Hf2MoO6Y (space group Fm-3m), neutral O vacancy defect (Vac(O)), O-rich by ML-DFT (r2SCAN) -> formation enthalpy 5.44 eV
CaMnN3Ti (space group C2/c), neutral N vacancy defect (Vac(N)), N-rich by ML-DFT (r2SCAN) -> formation enthalpy 1.81 eV
FeS8Ti4 (space group C2/m), neutral Ti vacancy defect (Vac(Ti)), Ti-rich by ML-DFT (r2SCAN) -> formation enthalpy 4.56 eV
NiRu2Al3 (space group P4/mmm), neutral Al vacancy, Al-rich by ML-DFT (r2SCAN) -> formation enthalpy 4.07 eV